Estimates for ideal, clean interfaces

- I41md NbAs(103) on Pm-3m LaZn(110): ML-predicted r2SCAN+rVV10 work of separation 2.18 J/m²
- Fm-3m TiC(100) on Fm-3m Li2Se(110): ML-predicted r2SCAN+rVV10 (remark: this method failed a lab check: work of separation) work of separation 0.64 J/m²
- Pnnm CrB4(101) on Pnma SrRuO3(010): ML-predicted r2SCAN+rVV10 work of separation 3.21 J/m²
- Pt₂Si(112)/LaCuO₃(011̄2) interface: ML-predicted r2SCAN+rVV10 work of separation 2.74 J/m²
- Ta₂Si(211)/Pt₂Si(101) interface: ML-predicted r2SCAN+rVV10 work of separation 3.53 J/m²
- FeSn(0001)/MgF₂(100) interface: ML-predicted r2SCAN+rVV10 (remark: this method failed a lab check: work of separation) work of separation 0.36 J/m²
- ScPt(110)/YCu₅(112̄1) interface: ML-predicted r2SCAN+rVV10 work of separation 2.76 J/m²
- Bi(0001)/rutile-type OsO₂(101) interface: ML-predicted r2SCAN+rVV10 (remark: this method has passed no lab check, and failed one on pairs that react) work of separation 0.92 J/m²